Predictions of a model fitted to DFT for materials that may not exist (not calculations):

We ran ML-r²SCAN on BiO₃Y in #148 (at 300 kelvin) and found that its lattice heat diffusivity is 1.53 mm²/s.

When Mg2NiTeO6 in P21/c (at 300 K) is calculated with ML-r2SCAN+U, the lattice heat diffusivity is 1.86 mm²/s.

When Ni₂O₈Pd₃ in #166 (at 300 kelvin) is calculated with ML-r2SCAN+U, the lattice heat diffusivity is 10.4 mm²/s.

When CSe in #186 (at 300 kelvin) is calculated with ML-r²SCAN, the lattice heat diffusivity is 9.6 mm²/s.

We ran ML-r²SCAN on SrGe2S5 in Cmce (at 300 K) and found that its lattice heat diffusivity is 0.52 mm²/s.

When As₂O₇Sn in #5 (at 300 kelvin) is calculated with ML-r²SCAN, the lattice heat diffusivity is 1.89 mm²/s.

We ran ML-r²SCAN on LiS₇SiTb₃ in #173 (at 300 kelvin) and found that its lattice heat diffusivity is 1.18 mm²/s.

We ran ML-r²SCAN on Cs2SnIr2O6 in P-3m1 (at 300 K) and found that its lattice heat diffusivity is 4.4 mm²/s.

We ran ML-r2SCAN+rVV10 on AsFO in #62 (at 300 kelvin) and found that its lattice heat diffusivity is 1.14 mm²/s.

We ran ML-r²SCAN on Cu₃La₃Sb₄ in #220 (at 300 kelvin) and found that its lattice heat diffusivity is 1.42 mm²/s.

We ran ML-r²SCAN on CaLa₄O₁₃Ti₃ in #173 (at 300 kelvin) and found that its lattice heat diffusivity is 0.80 mm²/s.

When M'-HoO₄Ta (at 300 kelvin) is calculated with ML-r²SCAN, the lattice heat diffusivity is 2.65 mm²/s.